ML-DFT-r2SCAN gives Ir1 Rh3 Y2 [R-3m, No. 166] a volume-specific absorption cross-section σ_abs/V of a small sphere in H₂O (400–700 nm) of 12.3 μm²/μm³. ML-DFT-r2SCAN predicts that Ag2 Sm1 Zn10 [Fmmm, No. 69] has a volume-specific absorption cross-section σ_abs/V of a small sphere in H₂O (400–700 nm) of 12.9 μm²/μm³. ML-DFT-r2SCAN gives Te2 W1 Zr6 [P-62m, No. 189] a volume-specific absorption cross-section σ_abs/V of a small sphere in H₂O (400–700 nm) of 13.5 μm²/μm³. ML-DFT-r2SCAN gives Ca4Cu2Ni3 [P-3m1] a volume-specific absorption cross-section σ_abs/V of a small sphere in H₂O (400–700 nm) of 26.6 μm²/μm³. ML-DFT-r2SCAN predicts that Au1 In1 Ni1 Pd1 [P4/mmm, No. 123] has a volume-specific absorption cross-section σ_abs/V of a small sphere in H₂O (400–700 nm) of 18.1 μm²/μm³. ML-DFT-r2SCAN gives O1 Sb3 [P4/mmm, No. 123] a volume-specific absorption cross-section σ_abs/V of a small sphere in H₂O (400–700 nm) of 10.3 μm²/μm³. ML-DFT-r2SCAN gives Rh15 Sb7 Sc2 Zn3 [I4/mcm, No. 140] a volume-specific absorption cross-section σ_abs/V of a small sphere in H₂O (400–700 nm) of 14.5 μm²/μm³. ML-r2SCAN+rVV10 predicts that Pt1 Se2 Y3 [Immm, No. 71] has a volume-specific absorption cross-section σ_abs/V of a small sphere in H₂O (400–700 nm) of 14.2 μm²/μm³. ML-DFT-r2SCAN gives Ga3 Sc2 Zn3 [Pmmm, No. 47] a volume-specific absorption cross-section σ_abs/V of a small sphere in H₂O (400–700 nm) of 12.9 μm²/μm³. ML-DFT-r2SCAN gives Ba1 Ru2 Si2 Y1 [P-3m1, No. 164] a volume-specific absorption cross-section σ_abs/V of a small sphere in H₂O (400–700 nm) of 19.7 μm²/μm³. ML-DFT-r2SCAN predicts that Au2 Y1 Zn1 [R-3m, No. 166] has a volume-specific absorption cross-section σ_abs/V of a small sphere in H₂O (400–700 nm) of 30.3 μm²/μm³. ML-DFT-r2SCAN predicts that Si4 Ti15 V1 [P4/mmm, No. 123] has a volume-specific absorption cross-section σ_abs/V of a small sphere in H₂O (400–700 nm) of 13.5 μm²/μm³. ML-DFT-r2SCAN predicts that Au6 Cu5 Zn1 [Immm, No. 71] has a volume-specific absorption cross-section σ_abs/V of a small sphere in H₂O (400–700 nm) of 29.6 μm²/μm³. ML-DFT-r2SCAN gives As4 Ce6 P2 S3 [I4/mmm, No. 139] a volume-specific absorption cross-section σ_abs/V of a small sphere in H₂O (400–700 nm) of 14.8 μm²/μm³. ML-DFT-r2SCAN gives Hf2 Rh3 Zn2 [C2/m, No. 12] a volume-specific absorption cross-section σ_abs/V of a small sphere in H₂O (400–700 nm) of 13.5 μm²/μm³. ML-DFT-r2SCAN gives Au6 Cu5 Zr1 [Cmmm, No. 65] a volume-specific absorption cross-section σ_abs/V of a small sphere in H₂O (400–700 nm) of 15.5 μm²/μm³. ML-DFT-r2SCAN gives Pt1 Rh6 V1 [I4/mmm, No. 139] a volume-specific absorption cross-section σ_abs/V of a small sphere in H₂O (400–700 nm) of 6.37 μm²/μm³. ML-DFT-r2SCAN gives Ca2 Mn3 Sb2 [C2/m, No. 12] a volume-specific absorption cross-section σ_abs/V of a small sphere in H₂O (400–700 nm) of 13.6 μm²/μm³. ML-DFT-r2SCAN predicts that Ge3 Ni1 Sm1 [Cmmm, No. 65] has a volume-specific absorption cross-section σ_abs/V of a small sphere in H₂O (400–700 nm) of 13.6 μm²/μm³. ML-DFT-r2SCAN predicts that C2 Mg1 S1 Sc4 [P63/m, No. 176] has a volume-specific absorption cross-section σ_abs/V of a small sphere in H₂O (400–700 nm) of 18.8 μm²/μm³. ML-DFT-r2SCAN predicts that In2 Nb1 Se6 Ta2 [R32, No. 155] has a volume-specific absorption cross-section σ_abs/V of a small sphere in H₂O (400–700 nm) of 8.60 μm²/μm³. ML-DFT-r2SCAN gives Mn1 Mo5 W6 [P-1, No. 2] a volume-specific absorption cross-section σ_abs/V of a small sphere in H₂O (400–700 nm) of 9.8 μm²/μm³. ML-DFT-r2SCAN gives Ba3 Ga5 Ti1 [P-62m, No. 189] a volume-specific absorption cross-section σ_abs/V of a small sphere in H₂O (400–700 nm) of 16.0 μm²/μm³. ML-DFT-r2SCAN gives PrNiGe3 [Cmmm] a volume-specific absorption cross-section σ_abs/V of a small sphere in H₂O (400–700 nm) of 13.8 μm²/μm³.